Output of a DFT surrogate

ML-HSE06 predicts that the point defect H_i in YBe3N3 in P6_3/mmc, no. 194 (remark: further charges may be stable) has a charge-state transition level (1+/0) referenced to the VBM of 2.28 eV.
ML-DD-RSH-CAM gives the point defect F_S in Rb2S2 in P-62m, no. 189 (remark: further charges may be stable) a charge-state transition level (1+/0) referenced to the VBM of 1.60 eV.